# A fitted model's guesses for possibly hypothetical materials (not simulated directly)

crystal; symmetry; system; functional; remark; result
ZrCuAuGa; F-43m; -; ML-r²SCAN; -; predicted band gap 0.00 eV
CaBa2GeS4 (111); P2/m; from the bulk band edges; ML-r2SCAN+rVV10; -; ionization energy 4.01 eV
In0.375Ga0.625As0.3125P0.6875/In0.3125Ga0.6875P on AlP0.6875Sb0.3125(001); -; -; ML-HSE06 with spin–orbit coupling; this method failed a lab check; VBO (first layer relative to the second layer) 0.10 eV
Sn4AgPd15; P4/mmm; -; ML-r²SCAN; -; E_f -0.38 eV/atom
YPd5Sn; Cmmm; (010) surface; ML-r²SCAN; -; work function φ 4.52 eV
ThCaN2; I41/amd; -; ML-r²SCAN; without LO-TO splitting; highest-frequency Γ mode without LO–TO splitting 418 cm⁻¹
ZnPdZr (10-13); P63/mmc; -; ML-r²SCAN; -; surface formation energy 1.63 J m-2
CaBiSnO4Cl; P21/c; -; ML-HSE06; -; predicted band gap 3.96 eV
Ti3Ge(100)/Cu2MgSiSe4(010) stack; -; -; ML-r2SCAN+rVV10; this method failed a lab check; work of separation 2.07 J m-2
CdZnTe2(001)–MoB interface; -; -; ML-r2SCAN with HSE06 band edges; this method failed a lab check; Schottky barrier height for electrons 0.89 eV
ZnBa3Po4; Cmm2; -; ML-r2SCAN+U; -; predicted band gap 1.30 eV
CuFe2RbSe4; P-1; -; ML-r²SCAN; -; ε_elec from r2SCAN 7.85
PtTa3B3; Cmcm; -; ML-r²SCAN; -; predicted band gap 0.00 eV
YPt3 on 3C-SiC(110); -; -; ML-r2SCAN with HSE06 band edges; this method failed a lab check; Schottky barrier height for electrons 0.62 eV
InThBr6; C2/m; -; ML-r2SCAN+rVV10; -; hole mass 1.14 m0
AuIn6O20P4; P-1; -; ML-r²SCAN; -; CBM effective mass 11.1 m0